# Output of a DFT surrogate for real and hypothetical materials

Calculations on a Ta6GaMg(211) slab [Pm-3, cubic] with ML-DFT (r2SCAN) yield a work function of 3.9 eV.
Calculations on a Pt5Mn2Sb(100) slab [I4/mmm, tetragonal] with an ML model of the study of adsorption in HSE06+D4 (starting from r²SCAN's structures) yield an adsorption energy of N by HSE06+D4 of 0.4 eV.
Calculations on Cs2P3 [Fmmm, orthorhombic] with ML-r²SCAN and r²SCAN+rVV10 yield a static dielectric constant of 7.
Calculations on SrLaF5 [P21, monoclinic] with ML-DFT (r2SCAN) yield a static dielectric constant of 12.